Formula  Space group  Theory  Hole mass [m_e]
MgSr(SiO3)2  C2/c  ML-DFT (r2SCAN)  4.4
MnGa2Se2S2  P1  ML-DFT (r2SCAN)  2.08
RbBi2F7  P4/mmm  ML-r2SCAN+rVV10  1.45
K2HfI2Br4  I4/mmm  ML-r2SCAN+rVV10  1.27
CaMgCd3Te5  P-1  ML-r2SCAN+rVV10  0.86
Ba(OH)Br (barium hydroxide bromide)  Pnma  ML-DFT (r2SCAN)  3.10
BaLu2ZnO5  Pnma  ML-DFT (r2SCAN)  1.20
Na6Sn2SO2F16  P21  ML-r2SCAN+rVV10  47
K5Na7Pa7Cl4F43  P42/m  ML-r2SCAN+rVV10  19.2
C9H11N3O2S  P-1  ML-r2SCAN+rVV10  8.6
C6H16GaNO  P2_1  ML-r2SCAN+rVV10  7.7
Sr4BiAsI2  P2/m  ML-r2SCAN+rVV10  0.83
Li2LaCeO2Se2  P41  ML-DFT (r2SCAN)  48
BaSrBr4  P2/c  ML-r2SCAN+rVV10  2.62
C6H16GeI2Sb2  P-1  ML-r2SCAN+rVV10  2.88
Co2ZrO4  P1  ML-DFT (r2SCAN)  10.0